# ML estimates for known or invented materials (not simulated directly)

ML-LDA run on Tc₆CrV₇Ti₂ (P-6m2) finished: Young's modulus = 280 GPa